# Output of a DFT surrogate for known or invented materials (not simulated directly)

Calculations on HoInGeSbClO7 (P-1, triclinic) with ML-r2SCAN+rVV10 yield a mh of 6.3 m0.
With ML-r2SCAN, we obtain for amorphous Si53Ta28Al19 oxynitride with 35% N (remark: a learned potential made the glass) an estimated gap with tail states of 2.55 eV.
Calculations on the Sn(101)/monolayer Bi2Te3 junction with ML-r2SCAN+rVV10 with HSE06 band edges (remark: this method failed a lab check) yield an n-type Schottky barrier of -0.65 eV.
Calculations on the LaGaO3/YGaO3 interface (substrate: K0.5Ag0.5TaO3(001)) with an ML model of a dielectric-dependent hybrid + spin-orbit coupling (remark: this method failed a lab check) yield an electron barrier from LaGaO3 into YGaO3 of 0.07 eV.
With ML-r2SCAN+rVV10, we obtain for the (010) facet of Ag2PbIrBr8 (P2/m, monoclinic) a workfunction of 6.14 eV.
With ML-r2SCAN, we obtain for the (11-1) surface of Ca2ZnAl2HfO8 (P21/c) a VBM depth below vacuum of 5.63 eV.
Calculations on Cs2NaAsS4 (C2/m, monoclinic) with ML-HSE06 yield an estimated electronic band gap of 3.13 eV.
Calculations on Ta2Nb2Mo2C5 (Cmc2_1, orthorhombic) with ML-r2SCAN yield a bulk modulus B0 of 299 GPa.
Calculations on amorphous Si66N34 (at.%, ρ = 2.467 g/cm³) with ML-r2SCAN+rVV10 (remark: a learned potential made the glass) yield an elastic modulus (E) of 153 GPa.
With ML-r2SCAN+rVV10, we obtain for LaYTe3 (R-3c, rhombohedral) a mh of 0.43 m0.
Calculations on amorphous Si14As8Te29S49 with ML-r2SCAN+D3 (remark: a learned potential made the glass) yield a ΔE_form of -0.23 eV/atom.
Calculations on amorphous Al49Si42Zr9 oxide with ML-r2SCAN with HSE06's shift (remark: a learned potential made the glass; this method failed a lab check) yield an estimated optical gap E_opt from Tauc extrapolation of 5.77 eV.
With ML-r2SCAN, we obtain for MgAu3Zn4 (Pbam, orthorhombic) a bulk modulus B0 of 111 GPa.
Calculations on FeSi2Ag (P6/mmm, hexagonal) with ML-r2SCAN yield an electron-phonon resistivity at 300 K of 21.8 μΩ·cm.
Calculations on the TaN(110)/monolayer ZrSe2 junction with ML-r2SCAN+rVV10 yield an unrelaxed work of separation W_sep of 1.82 J/m².
Calculations on V_Ag[0] in RbTa8Ag7Se24 (P3m1, trigonal) (Ag-rich conditions) with ML-r2SCAN+rVV10 yield a defect formation energy of 0.60 eV.
Calculations on Cr2Ni6B3IrPd2 (R3m, rhombohedral) with ML-r2SCAN yield an estimated electronic band gap of 0.00 eV.
Calculations on Hf2Au in contact with Ge(100) with ML-r2SCAN with HSE06 band edges (remark: this method failed a lab check) yield an n-type Schottky barrier of 0.41 eV.
Calculations on C8H7Cl2N3S (P-1, triclinic) with ML-r2SCAN+rVV10 yield a mh of 7.1 m0.
With ML-r2SCAN+rVV10, we obtain for CaMgSbCl (R-3m, rhombohedral) an electron band mass of 0.44 m0.
Calculations on AlO(OH) (R3m, rhombohedral) with ML-r2SCANh yield a static dielectric constant of 7.2.
With an ML model of a dielectric-dependent hybrid + spin-orbit coupling, we obtain for the β-Al0.75In0.25GaO3/β-Al0.5In0.25Ga1.25O3 interface (substrate: β-Ga2O3(010)) (remark: this method failed a lab check) a hole barrier from β-Al0.75In0.25GaO3 into β-Al0.5In0.25Ga1.25O3 of -0.08 eV.
With ML-r2SCAN+rVV10, we obtain for bilayer Hf2Te6I (remark: this method failed a lab check) an ideal work of separation of 0.325 J/m².
With ML-r2SCAN, we obtain for ScGa2 in contact with SiGe(110) an interface energy per unit area of 0.59 J/m².
With ML-r2SCAN+rVV10, we obtain for a film of bcc Na(100) on cubic SrTiO3(110) (remark: this method failed a lab check) a work of separation W_sep of 0.88 J/m².
Calculations on the (0001) facet of Ba9La2Ti12O36 (P3m1, trigonal) with ML-r2SCAN yield a VBM depth below vacuum of 4.95 eV.
Calculations on CsAu (I4_1/acd, tetragonal) with ML-r2SCAN+rVV10 yield an average lattice thermal conductivity κL at 300 K without isotope scattering (Boltzmann transport equation, r2SCAN) of 0.50 W m-1 K-1.
Calculations on amorphous As oxynitride with 36% N with an ML model of a learned potential yield a density (d) of 3.96 g/cm³.
Calculations on the BaZrO3/Ba0.5Sr0.5ZrO3 interface (substrate: PrScO3(001)) with an ML model of a dielectric-dependent hybrid + spin-orbit coupling (remark: this method failed a lab check) yield a hole barrier from BaZrO3 into Ba0.5Sr0.5ZrO3 of 0.08 eV.
Calculations on the (10-11) facet of hexagonal CrSi2 with ML-r2SCAN yield a surface energy σ of 2.29 J/m².
With ML-r2SCAN, we obtain for Co4SiC3 (P6_3/mmc, hexagonal) an electron-phonon resistivity at 300 K of 31.4 μΩ·cm.
Calculations on K4IrO4 (C2/m, monoclinic) with ML-HSE06 yield a high-frequency dielectric constant ε∞ of 3.13.